Estimated by a model fitted to DFT

{"compound": "NbTe4 (100) [P4/mcc] grown on MgI2 (0001) [P-3m1]", "method": "ML-estimated r2SCAN+rVV10", "remark": "this method failed a lab check: work of separation", "interfacial work of separation [J/m²]": 0.2}
{"compound": "Ta (110) [Im-3m] grown on CaCN2 (11-20) [R-3m]", "method": "ML-estimated r2SCAN+rVV10", "remark": "this method failed a lab check: work of separation", "interfacial work of separation [J/m²]": 1.2}
{"compound": "YSi (001) [Cmcm] grown on Bi3Se4 (0001) [R-3m]", "method": "ML-estimated r2SCAN+rVV10", "interfacial work of separation [J/m²]": 1.3}
{"compound": "Ti3InN (100) [Pm-3m] grown on Nd2S3 (101) [Pnma]", "method": "ML-estimated r2SCAN+rVV10", "remark": "this method failed a lab check: work of separation", "interfacial work of separation [J/m²]": 1.8}
{"compound": "Pt (111) [Fm-3m] grown on Cs2ZrCl6 (110) [Fm-3m]", "method": "ML-estimated r2SCAN+rVV10", "remark": "this method failed a lab check: work of separation", "interfacial work of separation [J/m²]": 0.4}
{"compound": "Pnma SrY2O4(001) on P21/c HfO2(10-1)", "method": "ML-estimated r2SCAN+rVV10", "interfacial work of separation [J/m²]": 1.6}
{"compound": "NbSe2 (0001) [P63/mmc] grown on Gd2BiO2 (103) [I4/mmm]", "method": "ML-estimated r2SCAN+rVV10", "interfacial work of separation [J/m²]": 1.1}
{"compound": "Fm-3m KF(100) on Fm-3m Rb2PbCl6(111)", "method": "ML-estimated r2SCAN+rVV10", "interfacial work of separation [J/m²]": 0.3}
{"compound": "Ag2F (01-11) [P-3m1] grown on CuGaO2 (01-12) [R-3m]", "method": "ML-estimated r2SCAN+rVV10", "remark": "this method failed a lab check: work of separation", "interfacial work of separation [J/m²]": 1.5}
{"compound": "As2O5 (100) [P212121] grown on WSe2 (0001) [P63/mmc]", "method": "ML-estimated r2SCAN+rVV10", "interfacial work of separation [J/m²]": 0.5}
{"compound": "Ti3O (0001) [P-31c] grown on Cu (110) [Fm-3m]", "method": "ML-estimated r2SCAN+rVV10", "interfacial work of separation [J/m²]": 4.1}
{"compound": "AgCl (100) [Fm-3m] grown on PbBi2S4 (001) [Pnma]", "method": "ML-estimated r2SCAN+rVV10", "interfacial work of separation [J/m²]": 0.7}
{"compound": "Pnnm In4Se3(100) on P63mc PbI2(0001) [4H polytype]", "method": "ML-estimated r2SCAN+rVV10", "interfacial work of separation [J/m²]": 0.2}
{"compound": "NiAl (111) [Pm-3m] grown on Ti5Si4 (100) [P41212]", "method": "ML-estimated r2SCAN+rVV10", "interfacial work of separation [J/m²]": 4}
{"compound": "Pnma LaBO3(100) on R-3 MgTiO3(01-12)", "method": "ML-estimated r2SCAN+rVV10", "interfacial work of separation [J/m²]": 1.3}
{"compound": "NbP (101) [I41md] grown on Cu (100) [Fm-3m]", "method": "ML-estimated r2SCAN+rVV10", "interfacial work of separation [J/m²]": 3.1}
{"compound": "NbTe4 (100) [P4/mcc] grown on MoC (11-20) [P-6m2]", "method": "ML-estimated r2SCAN+rVV10", "interfacial work of separation [J/m²]": 1.4}
{"compound": "ScB12 (100) [Fm-3m] grown on CoGe (001) [C2/m]", "method": "ML-estimated r2SCAN+rVV10", "interfacial work of separation [J/m²]": 4}
{"compound": "Ru (10-10) [P63/mmc] grown on W2C (101) [Pbcn]", "method": "ML-estimated r2SCAN+rVV10", "interfacial work of separation [J/m²]": 5.2}
{"compound": "CdZnTe2 (100) [P-4m2] [zincblende (110)] grown on Cu2GeSe3 (010) [Cc]", "method": "ML-estimated r2SCAN+rVV10", "interfacial work of separation [J/m²]": 0.3}
{"compound": "F-43m ZnS(110) on R-3m RbSmO2(10-14)", "method": "ML-estimated r2SCAN+rVV10", "interfacial work of separation [J/m²]": 0.7}
{"compound": "BaNbO3 (100) [Pm-3m] grown on CrO2 (100) [P42/mnm]", "method": "ML-estimated r2SCAN+rVV10", "interfacial work of separation [J/m²]": 2.3}
{"compound": "Pd7Se2 (10-1) [P21/c] grown on YZn (100) [Pm-3m]", "method": "ML-estimated r2SCAN+rVV10", "interfacial work of separation [J/m²]": 4}
{"compound": "I4/mmm Pt2Si(101) on Cmce CoGe2(110)", "method": "ML-estimated r2SCAN+rVV10", "interfacial work of separation [J/m²]": 2.7}